Learned estimates of DFT results for possibly hypothetical materials.

We ran ML-DFT-r2SCAN on Ca2GaPd3Si4 (No. 115) and found that its hyperbolic window width is 0.000 eV. When CaNi4P3Sr2 (No. 115) is calculated with ML-DFT-r2SCAN, the hyperbolic window width is 0.000 eV.